Surrogate-model predictions

Q: What does surrogate r²SCAN+rVV10 give for P6/mmm ZrB2 (10-11) on Fm-3m K2O (111) (remark: this method failed a lab check: work of separation)?
A: The work of separation is 0.56 J/m2.